Compound; Symmetry; Theory; Bare Drude plasma energy [eV]
CaAu3Si2; P1; ML-r2SCAN; 3.46
Mg6In2Zn; P4_2/mnm; ML-r2SCAN; 6.64
SrAl5; I4/mmm; ML-r2SCAN; 5.50
Nb2V3Ga; P63/mmc; ML-r2SCAN; 3.54
BaCa2LaNi; P4/mmm; ML-r2SCAN; 2.53
Ag8AuTe6; R-3; ML-r2SCAN+rVV10; 2.45
HfRh6Ge6; P6/mmm; ML-r2SCAN; 3.94
Ta4Nb4Au; I4/mmm; ML-r2SCAN; 4.82